Neural-network predictions for materials that may not exist (not simulated directly)

crystal	space group	method	result
HgBeBaF6	P-31c, no. 163	ML-r²SCAN shifted to the HSE06 gap	static index of refraction (electronic only) 1.495
Hf3Cd3AgF20	P63/m, no. 176	ML-r²SCAN shifted to the HSE06 gap	lowest photon energy with direct absorption coefficient α_dir ≥ 1 μm⁻¹ 2.43 eV
WAg2Se4	I-42m, no. 121	ML-r²SCAN+rVV10 and r²SCAN	electron-polaron binding energy Eb 2 meV
Cu2Pd5Hf	I4/mmm, no. 139	ML-DFT-r2SCAN	electronic density of states N(EF) with SO coupling 0.261 per eV per atom
Ca2Cu3Ag2	C2/m	ML-DFT-r2SCAN	C66 27.1 GPa
ordered Mg0.5Zn1.5ZrIrO5	P-3m1, no. 164	ML-DFT-r2SCAN	spin-orbit-corrected formation energy per atom -2.16 eV atom⁻¹
MnLa2O3F3	Cmcm, no. 63	ML-r²SCAN+U shifted to the HSE06 gap	589 nm absorption coefficient due to k-conserving transitions 0.0 per μm
ordered AgInTe1.5Se0.5	C2, no. 5	ML-r²SCAN+rVV10 and r²SCAN	average longitudinal optical (LO) phonon energy 20.2 meV
Pt2H3GaO2	P21/m, no. 11	ML-r²SCAN + SOC	k-linear spin-splitting coefficient of the valence band 0.0000 eV Å
Ca2Pt4NiP3	Imm2	ML-DFT-r2SCAN	predicted Eg (with SOC) 0.00 eV
Ca2SiO4	R32	ML-DFT-r2SCAN	C44 41.6 GPa
V6Zn4C2NO5	R3m	ML-DFT-r2SCAN	shear-wave speed cs 3.97 km/s